* Mg4NiPtIn2 (space group P-6m2): ML-r²SCAN wavelength of the dip in R(λ) 526 nm